A fitted model's guesses for known or invented materials (not calculations)

[ML-r2SCAN] Ca7Ge9S9O52 [Pm]: real part of the refractive index = 1.71
[ML-PBEsol+U, on the structure from r²SCAN+U, of the electrons alone, at long wavelengths] PrMoO4 [P21/c]: real part of the refractive index = 2.38
[ML-r2SCAN] BaRaP6 [C2/m]: real part of the refractive index = 2.94
[ML-HSE06] TeMoO6 [R3m]: real part of the refractive index = 2.19
[ML-HSE06] Ba4Zr4O11 [P1]: real part of the refractive index = 2.33
[ML-HSE06] Rb3VTe2Se2 [Fmm2]: real part of the refractive index = 2.13
[ML-r2SCAN] Sr4Sb2WO12 [R3m]: real part of the refractive index = 2.01
[ML-r²SCAN and r²SCAN+rVV10] Ba5TeS4 [C2/m]: real part of the refractive index = 2.17
[ML-r2SCAN] BaCa3O4 [Pm-3m]: real part of the refractive index = 1.94
[ML-r2SCAN] CuSiAsSe [R3m]: real part of the refractive index = 3.46
[ML-HSE06] YIn3O6 [P31m]: real part of the refractive index = 2.01
[ML-HSE06] Ba2SiF8 [R3]: real part of the refractive index = 1.473
[ML-HSE06] Sr3V2O8 [R-3m]: real part of the refractive index = 1.86
[ML-r²SCAN+U and HSE06] Ba2InWO6 [P2_1/c]: real part of the refractive index = 2.12
[ML-r²SCAN and r²SCAN+rVV10] BiYTe3 [R3m]: real part of the refractive index = 3.59
[ML-r²SCAN and HSE06] Ba3Fe2O6 [Cmce]: real part of the refractive index = 2.06
[ML-r2SCAN] LaGaO3 (lanthanum gallate) [P6_3/mmc]: real part of the refractive index = 2.05
[ML-r²SCAN and r²SCAN+rVV10] Ba15Ca5TeSe3S16 [C2/m]: real part of the refractive index = 2.15
[ML-HSE06] BaGeF6 (barium hexafluorogermanate) [R-3]: real part of the refractive index = 1.493
[ML-HSE06] ZnCo2(PO4)2(OH)2 [P4/mnc]: real part of the refractive index = 1.80
[ML-HSE06] Cs2AuBi [P4_2/m]: real part of the refractive index = 2.69
[ML-r²SCAN and r²SCAN+rVV10] Ge2Se3S [Cm]: real part of the refractive index = 2.31
[ML-r²SCAN, of the electrons alone, at long wavelengths] InSc3O6 [Cm]: real part of the refractive index = 2.09
[ML-HSE06] K2NaBiBr6 [Fm-3m]: real part of the refractive index = 1.81
[ML-r²SCANh, of the electrons alone, at long wavelengths] Ca5Sn2As6 [Pbam]: real part of the refractive index = 3.18
[ML-HSE06] TiOI3 [C2/c]: real part of the refractive index = 2.52
[ML-r2SCAN] Ac2O3 (actinium oxide) [R-3c]: real part of the refractive index = 1.99
[ML-HSE06] SrAsF5 [Pbcm]: real part of the refractive index = 1.515
[ML-HSE06, of the electrons alone, at long wavelengths] Sr3Ta2ZnP3O15 [P-1]: real part of the refractive index = 1.79
[ML-HSE06] BaP [P-62m]: real part of the refractive index = 2.57
[ML-r²SCAN and r²SCAN+rVV10] Sc18GeTe28 [R3]: real part of the refractive index = 3.42
[ML-r2SCAN] ScBiO3 [R3c]: real part of the refractive index = 2.32